Compound, Theory, Remark, Formation energy relative to the pure elements [eV per atom]
Sr18.1Si16.9Al5.2O59.8 glass, ML-r²SCAN+rVV10, a learned potential made the glass, -3.23
amorphous Zr69La31 oxide, ML-r²SCAN+rVV10, a learned potential made the glass, -3.72
"zinc-silicon-sulfur glass (7 at.% Zn, 25 at.% Si and 68 at.% S)", ML-r²SCAN+rVV10, a learned potential made the glass, -0.58
W18.4Hf5.6Ga3.9O72.1 glass, ML-r²SCAN+rVV10, a learned potential made the glass, -2.46
Ti19.7Zr8.6Sr7.5O64.2 glass, ML-r²SCAN+rVV10, a learned potential made the glass, -3.45
Sn18.8La17.4O63.8 glass, ML-r²SCAN+rVV10, a learned potential made the glass, -2.68
amorphous Al73Lu27 oxynitride with 12% N, ML-r²SCAN+rVV10, a learned potential made the glass, -3.12
Sn25.9Ca11.1O63 glass, ML-r²SCAN+rVV10, a learned potential made the glass, -2.11
amorphous Hf60Ca40 oxynitride with 27% N, ML-r²SCAN+rVV10, a learned potential made the glass, -3.00
"silicon-arsenic-selenium glass (7 at.% Si, 8 at.% As and 85 at.% Se)", ML-r²SCAN+rVV10, a learned potential made the glass, -0.03
"arsenic-antimony-tellurium-selenium glass (22 at.% As, 19 at.% Sb, 13 at.% Te and 46 at.% Se)", ML-r²SCAN+rVV10, a learned potential made the glass, -0.06
amorphous Si76Ba13Mg11 oxynitride with 37% N, ML-r²SCAN+rVV10, a learned potential made the glass, -2.29
Ti24.4Nb7.7O67.9 glass, ML-r²SCAN+rVV10, a learned potential made the glass, -3.18
"germanium-antimony-tellurium-sulfur glass (3 at.% Ge, 8 at.% Sb, 84 at.% Te and 5 at.% S)", ML-r²SCAN+rVV10, a learned potential made the glass, 0.09
Ti19Ta8.1Te3.9La1.3O67.8 glass, ML-r²SCAN+rVV10, a learned potential made the glass, -3.00
In18.2Zn14.9Sn8.3O58.7 glass, ML-r²SCAN+rVV10, a learned potential made the glass, -1.71
Sn21.8Ga5.9Hf5.2In1.7O65.4 glass, ML-r²SCAN+rVV10, a learned potential made the glass, -2.08
"melt-quenched amorphous hafnium lutetium boron oxynitride (Lu/(Hf+Lu+B) = 0.24, B/(Hf+Lu+B) = 0.07, N/(N+O) = 0.13)", ML-r²SCAN+rVV10, a learned potential made the glass, -3.40
germanium-antimony glass (88 at.% Ge and 12 at.% Sb), ML-r²SCAN+rVV10, a learned potential made the glass, 0.20
Hf37Si1.1O32.8N29.1 glass, ML-r²SCAN+rVV10, a learned potential made the glass, -2.73
Ca43.3Sc5.4O51.3 glass, ML-r²SCAN+rVV10, a learned potential made the glass, -3.05
"tin-germanium-tellurium glass (5 at.% Sn, 26 at.% Ge and 69 at.% Te)", ML-r²SCAN+rVV10, a learned potential made the glass, 0.05
"tungsten-lanthanum-nitrogen glass (70 at.% W, 9 at.% La and 21 at.% N)", ML-r²SCAN, a learned potential made the glass, 0.08
Ta23.8Si5.6O70.6 glass, ML-r²SCAN+rVV10, a learned potential made the glass, -3.01
Al25.1Si10.1Ti2.3O62.5 glass, ML-r²SCAN+rVV10, a learned potential made the glass, -3.13
amorphous Si41Sn37Hf17Ga5 oxide, ML-r²SCAN+rVV10, a learned potential made the glass, -2.53
Si23.7B9.3Zn2.9O64.2 glass, ML-r²SCAN+rVV10, a learned potential made the glass, -2.78
"silver-tellurium-selenium glass (12 at.% Ag, 58 at.% Te and 30 at.% Se)", ML-r²SCAN+rVV10, a learned potential made the glass, 0.08
"tin-silicon-phosphorus-tellurium glass (58 at.% Sn, 6 at.% Si, 12 at.% P and 24 at.% Te)", ML-r²SCAN+rVV10, a learned potential made the glass, 0.04
"silver-silicon-arsenic-selenium glass (11 at.% Ag, 14 at.% Si, 12 at.% As and 63 at.% Se)", ML-r²SCAN+rVV10, a learned potential made the glass, -0.17
"C:H glass (41 at.% C and 59 at.% H, 2.240 g/cc)", ML-r²SCAN+rVV10, a learned potential made the glass, 0.07
amorphous Hf69Si25Al6 oxide, ML-r²SCAN+rVV10, a learned potential made the glass, -3.49